Machine-learning estimates, not calculations

estimated HSE06 run on rutile TiO2 [P42/mnm], C on O's site next to Cl on O's site (remark: shallow levels aren't counted) finished: trap level E_t − E_v (+1/+5) = 2.57 eV
surrogate HSE06 run on ordered Hf0.5Zr0.5O2 [Pc], complex of Na in an interstitial position and substitutional Ba on the Zr site (Na_i–Ba_Zr), ordered alloy structure (remark: shallow levels aren't counted) finished: trap level E_t − E_v (+1/+2) = 0.6 eV
ML-estimated HSE06 run on alpha-aluminum(III) oxide, complex of Ni in an interstitial position and substitutional Be on the Al site (Ni_i–Be_Al) (remark: shallow levels aren't counted) finished: trap level E_t − E_v (-1/0) = 4.97 eV
estimated HSE06 run on zincblende gallium monophosphide [F-43m], complex of a native Ga interstitial and a vacant P site (Ga_i–Va_P) (remark: shallow levels aren't counted) finished: trap level E_t − E_v (0/+1) = 0.85 eV
surrogate HSE06 run on wurtzite aluminium nitride [P6_3mc], complex of antisite N on the Al sublattice and antisite N on the Al sublattice (NAl–NAl) (remark: shallow levels aren't counted) finished: trap level E_t − E_v (-2/-1) = 3.35 eV
ML-predicted HSE06 run on ZrSiO4 (zirconium(IV) silicate) [I4_1/amd], complex of vanadium in an interstitial position and substitutional Mg on the Zr site (remark: shallow levels aren't counted) finished: trap level E_t − E_v (+1/+3) = 0.06 eV
surrogate HSE06 run on c-diindium trioxide, complex of Cu in an interstitial position and Cr in an interstitial position (Cu_i–Cr_i) (remark: shallow levels aren't counted) finished: trap level E_t − E_v (+2/+3) = 1.78 eV
ML-predicted HSE06 run on 2H-moly disulfide [P6_3/mmc], complex of substitutional O on the S site and substitutional Na on the Mo site (OS–NaMo) (remark: shallow levels aren't counted) finished: trap level E_t − E_v (-2/-1) = 0.76 eV